Estimates from a network trained on simulations for possibly hypothetical materials (not first-principles results)

With ML-r²SCAN+rVV10 with HSE06 band edges, we obtain for Cr(110) on top of Sn-ended SrSnO3(010) an electron barrier of 0.2 eV.
With ML-DFT-r2SCAN, we obtain for a neutral neodymium vacancy (VNd) in Zr2NdN (P63/mmc, No. 194) (Nd-rich) a defect formation energy of 2.5 eV.
Calculations on a (10-10) slab of SrZnS2 (P3m1, No. 156) (from the bulk band edges) with ML-DFT-HSE06 yield an ionization potential of 5.1 eV.
Calculations on Ru(0001) on top of MoSi2(101) with ML-r²SCAN+rVV10 (remark: this method failed a lab check) yield a work of separation of 4.7 J/m².
With ML-r²SCAN with HSE06 band edges, we obtain for Nb on Zr's site in La2Zr2O7 (C2/m) (in the growth that favours it most) (remark: further charges may be stable) a formation energy with Fermi level in mid gap of -0.4 eV.
Calculations on the (001) surface of VCo2Pt (Pmmn) with ML-DFT-r2SCAN yield a work function of 4.9 eV.
With ML-HSE06 with spin–orbit coupling, we obtain for the junction between Si0.6875Ge0.28125Sn0.03125 and Si0.71875Ge0.28125, strained to Ge (001) (remark: this method failed a lab check) an electron barrier from the first layer into the second of -0.1 eV.
With ML-DFT-HSE06, we obtain for fluorine on the oxygen site (FO) in Ba2Mn2Bi2O (P63/mmc, No. 194) (remark: further charges may be stable) a transition level above valence band (+1/0) of 1.1 eV.
With ML-OFR2, we obtain for Ta3B4Mo14W8 (P-1, No. 2) an energy of formation of -0.2 eV per atom.
With ML-DFT-HSE06, we obtain for amorphous Sb29Po71 (remark: a learned potential made the glass) a predicted gap without tail states of 1.2 eV.
With ML-DFT-r2SCAN, we obtain for BeTe(110) covered by Er an interface energy of -1.7 J/m².
Calculations on Cs7Sn7SbSe12 (R3, No. 146) with ML-r²SCAN+rVV10 yield a shear modulus of 6 GPa.
With ML-r²SCAN+rVV10 with HSE06 band edges, we obtain for CdF2(111)/Bi2Se3(0001) a valence offset (film less substrate) of -3.4 eV.
Calculations on an amorphous SiO2/HfO2 gate stack with 50% Be–50% In oxide dipole layer with ML-DFT-r2SCAN (remark: a learned potential made the glass; this method failed a lab check; the HfO2 is largely crystalline) yield a threshold shift of -0.04 V.
With ML-RPBE, we obtain for the (010) surface of Au2RuTe3 (Cm) an adsorption energy of HCOO by RPBE of -0.6 eV.
With ML-DFT-r2SCAN, we obtain for Zr2Ti3Cu2 (R3m) a plasma frequency of 1.8 eV.